Estimates, from a fitted model

ML-estimated bandgap [eV]:
Cu2CdGeS0.5Se3.5 = 1.38
MgTi$_2$CuO$_6$ = 2.35
ErBr$_{0.4}$Bi$_{0.6}$W$_2$O$_9$ = 3.28
CsPbI$_{2.3}$Br$_{0.7}$ = 1.96
Cs$_3$SmBr$_6$ = 5.01
CrSe$_4$P = 0.99
GePPt = 0.78
Ag$_3$Sb$_{0.25}$As$_{0.75}$S$_3$ = 2.00
Bi$_4$Pd(SO$_3$)$_4$ = 2.05
Li$_3$GaP$_2$ = 2.23
ZnS0.92Te0.08 = 3.25
Cu$_{0.97}$Zn$_{0.03}$SiH$_2$O$_4$ = 3.83
cubic Zn$_{0.96}$Cd$_{0.04}$S (#216) = 3.54
InS$_9$SbY$_4$ = 1.96
K$_2$O$_6$TiW = 2.82
Na$_2$InAgS$_3$ = 2.46
K$_2$Ge$_{0.97}$Si$_{0.03}$O$_3$ = 4.73
LaBiS3 = 0.97
Cs$_2$NiS$_2$(H$_2$O)$_2$ = 2.89
orthorhombic HfAg$_2$Se$_2$Cl$_2$O$_6$ (#64) = 3.19
Ge$_2$TeSe$_{0.95}$S$_{0.05}$ = 0.69
GdBi$_{1.9}$B$_{0.1}$ClO$_4$ = 2.43
In$_2$Si$_2$Pb$_2$S$_9$ = 2.30
monoclinic Na$_2$Zr$_3$O$_7$ (#11) = 5.18
Ca(BrO$_3$)$_2$ = 5.44
KYSe2 = 3.27
Co$_2$Cu$_2$AlF$_{12}$ = 3.30
tetragonal Ga$_2$Zn$_{0.87}$Mn$_{0.13}$Se$_4$ (#121) = 2.33
Cs$_2$Cd$_6$O$_7$ = 2.26
orthorhombic Tl$_2$Ag$_2$GeS$_4$ (#72) = 2.07
Rb$_4$CuSb$_2$Cl$_{12}$ = 1.31
BaK$_{0.03}$Cu$_{1.97}$SiSe$_4$ = 2.58